Machine-learning estimates, not calculations

* cassiterite (SnO2), V_O–C_Sn center: ML-estimated HSE06 (remark: shallow levels aren't counted) transition level above valence band (+2/+1) 2.69 eV
* cubic CdTe, H_i–B_Cd center: ML-predicted HSE06 binding energy (positive if they attract) (B_Cd(+1) + H_i(-1) → B_Cd–H_i(0)) 1.18 eV
* wurtzite GaN [P63mc, No. 186], Y_Ga–Na_Ga center: ML-predicted HSE06 (remark: shallow levels aren't counted) transition level above valence band (+1/0) 0.09 eV
* monoclinic HfO2 [P21/c], C on Hf's site next to P on O's site: surrogate HSE06 binding energy (positive if they attract) (C_Hf(0) + P_O(+3) → C_Hf–P_O(+3)) 4.23 eV
* zinc-blende GaAs, V_Ga–Ca_Ga center: surrogate HSE06 binding energy (positive if they attract) (between neutral defects) 1.02 eV
* bulk 2H-WS2, silicon hopping between interstitial positions, charge state +2: surrogate r2SCAN migration barrier 1.15 eV
* HfZrO4 [Pc, No. 7], Mn_Hf–F_O center, chemically ordered alloy: ML-HSE06 binding energy (positive if they attract) (F_O(+1) + Mn_Hf(-3) → F_O–Mn_Hf(-2)) 0.9 eV
* diamond (C), H_i–Bi_C center: estimated HSE06 (remark: shallow levels aren't counted) transition level above valence band (+1/0) 1.75 eV
* zinc-blende SiGe, C_i–Ga_Si center, chemically ordered alloy: ML-HSE06 binding energy (positive if they attract) (Fermi level at the valence band's top) 0.63 eV
* 3C-SiC [F-43m], Cl on C's site next to O on Si's site: estimated HSE06 binding energy (positive if they attract) (Fermi level at the conduction band's bottom) 2.9 eV
* alpha-Al2O3 [R-3c], C on Al's site next to Ta on Al's site: ML-predicted HSE06 binding energy (positive if they attract) (C_Al(+1) + Ta_Al(+2) → C_Al–Ta_Al(+3)) 0.56 eV
* 2H-AlN, C_N–Ag_Al center: ML-HSE06 (remark: shallow levels aren't counted) transition level above valence band (+2/-1) 1.57 eV